Machine-learning estimates, not calculations

Within estimated HSE, a pair made of a P dopant on an O site and an O interstitial in beta-Ga2O3 (remark: shallow levels aren't counted) is found to have an E(−/3−) - E_VBM of 3.92 eV. A pair made of a Ba dopant on a Ga site and a Si dopant on an As site in GaAs was studied in ML-HSE (remark: shallow levels aren't counted), where its E(−/2−) - E_VBM equals 1.02 eV.